Cu4MoWO10 [Cm] | ML-PBEsol+U | high-frequency relative permittivity: 4.8
AlNiAg2F7 [P3] | ML-r2SCAN | r2SCAN electronic dielectric constant: 2.6
GaAlBeB2S7 [Cc] | ML-r2SCAN | r2SCAN electronic dielectric constant: 5.7
Mg2SbF6 [P42/mnm] | ML-HSE06 | high-frequency relative permittivity: 2.5
LuPO4 [I41/a] | ML-r2SCAN | r2SCAN electronic dielectric constant: 3.4
PtVF6 [R-3] | ML-r2SCAN+U and HSE06 | high-frequency relative permittivity: 3.5
LaAt3 [P63/m] | ML-HSE06 | high-frequency relative permittivity: 5.8
Ra6Si9Sn2O28 [Pnma] | ML-r2SCANh | high-frequency relative permittivity: 2.8
GeSi2O2 [P42/mcm] | ML-r2SCAN | high-frequency relative permittivity: 6.0
ReTcAs4P4 [Pbca] | ML-HSEsol | high-frequency relative permittivity: 17
CrGaCuO4 [C2/c] | ML-r2SCAN | high-frequency relative permittivity: 5.5
Ta6BaO16 [Amm2] | ML-HSE06 | high-frequency relative permittivity: 4.7
InScK2Br8 [P21] | ML-PBEsol+U | high-frequency relative permittivity: 3.4
GaScZnS4 [R3m] | ML-r2SCAN | r2SCAN electronic dielectric constant: 6.4
Sc2Sr3O6 [R-3] | ML-HSE06 | high-frequency relative permittivity: 3.5
NaCuAl2Te4 [I-42m] | ML-r2SCAN and r2SCAN+rVV10 | high-frequency relative permittivity: 7.0